Throughout this document, values are a machine-learned model's estimates of what the named functional would produce, not calculations or measurements. Some random noise has been added.

We report the estimated HSE06 binding energy (separated minus paired, all defects neutral) for Ta at an interstitial site and interstitial Mn in adjacent positions in the orthorhombic Si2N2O lattice as 3.32 eV.
Using estimated HSE06, we find that the defect-defect binding energy for the nearest-neighbour pair of the Ca_W substitutional defect and the Sc adatom in monolayer WSe2 (remark: all defects neutral) is 2.7 eV.
Evaluating the pair stabilization energy (energy saved by combining two neutral defects into a neutral complex) for a pair of adjacent defects in SiGe comprising one Bi atom in place of a host Si atom and substitutional Fe on the Si site with estimated HSE06 gives about 1.1 eV.
The complex binding energy (sum of the two neutral formation energies minus that of the neutral pair) obtained with estimated HSE06 for the nearest-neighbour pair of one Cl atom in an interstitial position and Te occupying one O site in fluorite CeO2 is 0.54 eV.
Density functional theory with estimated r2SCAN puts the segregation energy (best interface site versus semiconductor bulk, negative values favour pile-up) for the MoN/Si(001) interface with one Ni atom in an interstitial position (remark: an idealized interface) at -0.6 eV.
Our estimated r2SCAN estimate of the relaxed work of adhesion for the Ca(111)-on-B-ended CuAl2-type W2B(001) interface carrying a sheet density of 9.7e14 Zr atoms per cm² (remark: not checked against measurements) is 1.3 J/m².
Evaluating the relaxed film-substrate work of separation for the NiAl(110)/CuAl2-type Ni2B(112) junction incorporating Cl at 7.1 atoms per nm² (remark: this method has passed no lab check, and failed one on pairs that react) with estimated r2SCAN+rVV10 gives 1.0 J/m2.
Property: defect-pair binding energy (all species neutral, positive for attraction); system: vanadium at an interstitial site and the Cd-on-B substitution on neighbouring sites in cubic BN; estimated HSE06 value: about 4.51 eV.
